Estimated by a model fitted to DFT

At the ML-predicted r2SCAN+rVV10 level, Cmcm Pd3S(001) on Cmcm ZrGe2(010) shows an ideal work of separation (W_sep) of 2.79 J m-2.
According to ML-predicted r2SCAN+rVV10, P-3m1 BaMg2Sb2(0001) on P-3m1 CaMg2Bi2(0001) has an ideal work of separation (W_sep) of 1.3 J m-2.
According to ML-predicted r2SCAN+rVV10, CuS(0001) grown on In(101) has an ideal work of separation (W_sep) of 1.07 J m-2.
At the ML-predicted r2SCAN+rVV10 level, Fm-3m Au(100) on Pnma Ca3SiO(100) (remark: this method failed a lab check: work of separation) shows an ideal work of separation (W_sep) of 2.05 J m-2.
At the ML-predicted r2SCAN+rVV10 level, AcH2(111) grown on RuO2(101) shows an ideal work of separation (W_sep) of 3.51 J m-2.
At the ML-predicted r2SCAN+rVV10 level, W2B(211) grown on AgAlO2(10-10) (remark: this method failed a lab check: work of separation) shows an ideal work of separation (W_sep) of 2.24 J m-2.
At the ML-predicted r2SCAN+rVV10 level, La2BiO2(103) grown on Rh(100) shows an ideal work of separation (W_sep) of 2.34 J m-2.
According to ML-predicted r2SCAN+rVV10, Na(110) grown on FeAl6(100) has an ideal work of separation (W_sep) of 1.05 J m-2.
According to ML-predicted r2SCAN+rVV10, Cu2CdSnTe4(001) grown on CaCl2(010) has an ideal work of separation (W_sep) of 0.22 J m-2.
At the ML-predicted r2SCAN+rVV10 level, Ag2F(01-11) grown on Zn2SnO4(101) [spinel (111)] (remark: this method failed a lab check: work of separation) shows an ideal work of separation (W_sep) of 1.19 J m-2.
According to ML-predicted r2SCAN+rVV10, hexagonal Co(0001) grown on Cu3Au(110) has an ideal work of separation (W_sep) of 2.99 J m-2.
At the ML-predicted r2SCAN+rVV10 level, P63/mmc Ti2InN(10-10) on Pm-3m SmRh(110) shows an ideal work of separation (W_sep) of 2.07 J m-2.
At the ML-predicted r2SCAN+rVV10 level, rhombohedral Al2O3(0001) grown on BaMg2Bi2(0001) shows an ideal work of separation (W_sep) of 1.95 J m-2.
At the ML-predicted r2SCAN+rVV10 level, Pm-3n Mo3Ga(110) on P63/mcm Sc5Ge3(10-10) shows an ideal work of separation (W_sep) of 3.95 J m-2.
According to ML-predicted r2SCAN+rVV10, Ag(111) on CdF2(110) (fluorite structure) (remark: this method failed a lab check: a work of adhesion's change between two substrates) has a separation work of 0.91 J m-2.
At the ML-predicted r2SCAN+rVV10 level, AlInAs2(100) [zincblende (110)] grown on BaZrO3(100) shows an ideal work of separation (W_sep) of 1.06 J m-2.